## Zn4Al2NbTa2Ge6 (P-3m1, #164)
ML-r2SCAN meta-GGA results
ν: 0.26

## Al2SiAg4GeBi2S11 (P2/c, #13)
ML-r2SCAN meta-GGA results
ν: 0.34

## Pd3AgZn13ScBa (F-43m, #216)
ML-r2SCAN meta-GGA results
ν: 0.32

## NaAg2AsF6 (Fm-3m, #225)
ML-r2SCAN meta-GGA results
ν: 0.39

## YV6Ge6 (yttrium vanadium germanide) (Cmcm, #63)
ML-r2SCAN meta-GGA results
ν: 0.21

## Ba2Mg6PtGa (R-3m)
ML-r2SCAN meta-GGA results
ν: 0.25

## intermetallic Pd8Zn3 (C2/m, #12)
ML-r2SCAN meta-GGA results
ν: 0.37

## NiNa4Au4 (I4/mmm)
ML-r2SCAN meta-GGA results
ν: 0.32